Q: What does ML-r²SCAN+rVV10 give for PtSnO3 (platinum tin oxide) (P2_1/m, No. 11)?
A: The first-moment Debye temperature is 700 K.

Task: estimate the ML-r2SCAN result for intermetallic La4Pd3Au (Pmm2, No. 25).
Answer: real part of the relative permittivity at 633 nm -1.1

Task: estimate the ML-r2SCAN result for Y2Ta2Al8NiPd3 (I4mm, No. 107).
Answer: volume per atom 16.8 Å³ per atom

Q: What does ML-r²SCAN+rVV10 give for K6Zn6SnTe4S9 (P6_3mc, No. 186)?
A: The 44 component of the elastic stiffness tensor in Voigt notation is 16.0 GPa.